Machine-learning estimates, not calculations

## orthorhombic GeSe(100)/trigonal SnSe<sub>2</sub>(0001) junction
ML-estimated r²SCAN+rVV10 results
work of separation: 0.34 J/m²

## cubic Ge(111)/cubic ZrO<sub>2</sub>(110) junction
ML-estimated r²SCAN+rVV10 results
work of separation: 1.18 J/m²

## Fd-3m LaRu2(111) on P63/mmc Zr2N2S(0001)
ML-estimated r²SCAN+rVV10 results
remark: this method failed a lab check: work of separation
work of separation: 1.96 J/m²

## Pm-3m HoTl(110) on Pm-3m SrMg(110)
ML-estimated r²SCAN+rVV10 results
work of separation: 1.46 J/m²

## C49 ZrSi<sub>2</sub>(010)/tetragonal TiAl(110) junction
ML-estimated r²SCAN+rVV10 results
work of separation: 3.68 J/m²

## Cmcm ScSi(010) on F-43m GaP(110)
ML-estimated r²SCAN+rVV10 results
remark: this method failed a lab check: work of separation
work of separation: 1.63 J/m²

## monoclinic NbAs<sub>2</sub>(20-1)/tetragonal VNi<sub>3</sub>(001) junction
ML-estimated r²SCAN+rVV10 results
work of separation: 3.72 J/m²

## tetragonal SrGa<sub>4</sub>(101)/hexagonal NbN(10-10) junction
ML-estimated r²SCAN+rVV10 results
work of separation: 1.32 J/m²

## cubic Rb<sub>2</sub>S(110)/α-BiTaO<sub>4</sub>(010) junction
ML-estimated r²SCAN+rVV10 results
work of separation: 0.92 J/m²

## I41md NbAs(103) on P42/mnm MgTa2O6(100)
ML-estimated r²SCAN+rVV10 results
remark: this method failed a lab check: work of separation
work of separation: 0.51 J/m²

## orthorhombic V<sub>3</sub>B<sub>4</sub>(001)/tetragonal Sn(110) junction
ML-estimated r²SCAN+rVV10 results
work of separation: 3.08 J/m²

## fcc Al(100)/sillenite Bi<sub>12</sub>GeO<sub>20</sub>(100) junction
ML-estimated r²SCAN+rVV10 results
remark: this method failed a lab check: work of separation
work of separation: 1.57 J/m²

## orthorhombic CaMnO<sub>3</sub>(010)/monoclinic BiVO<sub>4</sub>(010) junction
ML-estimated r²SCAN+rVV10 results
work of separation: 1.76 J/m²

## cubic YB<sub>6</sub>(110)/cubic ZrRh<sub>3</sub>(110) junction
ML-estimated r²SCAN+rVV10 results
work of separation: 6.19 J/m²

## P4/mmm FePt(100) on Pmmn Ag3Sn(100)
ML-estimated r²SCAN+rVV10 results
work of separation: 2.67 J/m²

## Pm-3m HoHg(110) on P-62m Pd2Si(10-10)
ML-estimated r²SCAN+rVV10 results
work of separation: 2.82 J/m²